Surrogate-model predictions

monoclinic ZrO2, K_Zr substitutional defect immediately neighbouring the Cl_O substitutional defect by surrogate HSE06 (remark: shallow levels aren't counted) -> ε(+4/+2) measured down from the conduction band edge 4.58 eV
wurtzite BeO, Li in place of one Be atom next to Zn on the Be site by ML-estimated HSE06 (remark: shallow levels aren't counted) -> +1/0 thermodynamic level below the CBM 9.08 eV